At the ML-r2SCAN+rVV10 with HSE06 band edges level, the cubic InP(110)/monoclinic Pb2O3(100) heterojunction shows a hole barrier from InP into Pb2O3 of 0.81 eV.

At the ML-r2SCAN+rVV10 with HSE06 band edges level, Pm-3m KZnF3(100) on P63/mmc SrIn2P2(0001) shows a hole barrier from KZnF3 into SrIn2P2 of -4.18 eV.

At the ML-r2SCAN+rVV10 with HSE06 band edges level, the tetragonal CsAgO(100)/zircon-type HfSiO4(101) heterojunction shows a hole barrier from CsAgO into HfSiO4 of 1.21 eV.

According to ML-r2SCAN+rVV10 with HSE06 band edges, the cubic Mg2Sn(111)/hexagonal GaN(10-10) heterojunction has a hole barrier from Mg2Sn into GaN of 2.34 eV.

According to ML-r2SCAN+rVV10 with HSE06 band edges, the orthorhombic ZrGeTe4(010)/tetragonal InGaP2(100) [zincblende (110)] heterojunction has a hole barrier from ZrGeTe4 into InGaP2 of 0.46 eV.

At the ML-r2SCAN+rVV10 with HSE06 band edges level, the trigonal MgAl2C2(0001)/trigonal La2O3(0001) heterojunction shows a hole barrier from MgAl2C2 into La2O3 of 2.97 eV.

According to ML-r2SCAN+rVV10 with HSE06 band edges, the rock-salt MgO(100)/trigonal Ag2BaS2(0001) heterojunction has a hole barrier from MgO into Ag2BaS2 of -1.35 eV.

According to ML-r2SCAN+rVV10 with HSE06 band edges, Cc Cu2SiSe3(010) on P21/m HfS3(001) has a hole barrier from Cu2SiSe3 into HfS3 of 1.12 eV.